Estimates for ideal, clean interfaces

Compound  Method  Remark  Interfacial work of separation [J/m2]
P-62m Pt2Ge(10-11) on Fm-3m YN(100)  surrogate r2SCAN+rVV10  this method failed a lab check: work of separation  2
P42/mnm Ti2N(210) on P-6m2 MoP(10-10)  surrogate r2SCAN+rVV10  -  3.7